# Approximate values from a learned model (not simulated directly)

hexagonal Hf in P6_3/mmc, dilute solid solution of cobalt | ML-r2SCAN meta-GGA | heat of solution from its element: 1.1 eV
Ag, dilute solid solution of rhodium | ML-r2SCAN meta-GGA | heat of solution from its element: 0.8 eV
Cr in Im-3m, dilute P solute | ML-r2SCAN meta-GGA | heat of solution from its element: -0.1 eV